Estimates for ideal, clean interfaces

| crystal | method | remark | work per unit area to separate the interface into two free surfaces [J/m²] |
|---|---|---|---|
| Pm(0001) (P63/mmc)/ZrRh3(111) (Pm-3m) interface | ML-r2SCAN+rVV10 | - | 3.7 |
| HfTe5(010) (Cmcm)/Mg3Sb2(0001) (P-3m1) interface | ML-r2SCAN+rVV10 | this method failed a lab check: work of separation | 0.4 |
| Nb3Ge(110) (Pm-3n)/NbAs(103) (I41md) interface | ML-r2SCAN+rVV10 | - | 3.4 |
| NiAl(110) (Pm-3m)/Hf2S(10-10) (P63/mmc) interface | ML-r2SCAN+rVV10 | - | 2.5 |